Al3NiSi4Te4 (No. 146) by ML-r2SCAN+rVV10 → bulk modulus 41.8 GPa